# ML estimates (not simulated directly)

According to ML-r²SCAN, tetragonal ZrSc$_2$Ga$_3$Ir$_3$Pd$_3$ [#107] has an absorption of a small sphere in water (400 to 700 nm) of 13.6 μm²/μm³.
According to ML-r²SCAN, monoclinic Hf$_2$CoIn [#4] has a resistivity times mean free path of 32.1 ×10⁻¹⁶ Ω m².
At the ML-r²SCAN level, V8Ru [C2/m] shows a magnetic moment of 0.001 μB/atom.
According to ML-HSE06+D3, Ag2GeSeS2 [Cmc21] has a magnetic moment of 0.000 μB/atom.